Surrogate-model predictions

* Fm-3m TiC(100) on F-43m YNiBi(100): estimated r2SCAN+rVV10 (remark: this method failed a lab check: work of separation) work of separation W_sep 1.75 J m⁻²
* cubic BaO (100)/trigonal La2O3 (0001): estimated r2SCAN+rVV10 work of separation W_sep 0.68 J m⁻²
* hexagonal CdS (10-10)/B3 BeTe (111)B: estimated r2SCAN+rVV10 work of separation W_sep 0.84 J m⁻²
* Pm-3m PaIr3(110) on I4/mmm TaNi2(110): estimated r2SCAN+rVV10 work of separation W_sep 5.39 J m⁻²
* hexagonal VB2 (10-12)/cubic RbH (110): estimated r2SCAN+rVV10 (remark: this method failed a lab check: work of separation) work of separation W_sep 1.54 J m⁻²
* Pm-3m YPt3(110) on Pm-3m LaB6(111): estimated r2SCAN+rVV10 work of separation W_sep 3.05 J m⁻²
* rhombohedral LiPb (11-20)/antiferroelectric PbZrO3 (100): estimated r2SCAN+rVV10 (remark: this method failed a lab check: work of separation) work of separation W_sep 0.62 J m⁻²
* cubic SrPd2 (111)/cubic ZrMo2 (111): estimated r2SCAN+rVV10 work of separation W_sep 3.75 J m⁻²
* hexagonal MoTe2 (0001)/hexagonal GaN (0001)A: estimated r2SCAN+rVV10 work of separation W_sep 0.7 J m⁻²
* Fm-3m PaN(100) on P42/mnm GeO2(100): estimated r2SCAN+rVV10 (remark: this method failed a lab check: work of separation) work of separation W_sep 2.74 J m⁻²
* cubic Yb (100)/cubic Co2MnGa (100): estimated r2SCAN+rVV10 work of separation W_sep 2.93 J m⁻²
* Cu3Au-type HfIr3 (111)/hexagonal Ti2InN (0001): estimated r2SCAN+rVV10 work of separation W_sep 5.82 J m⁻²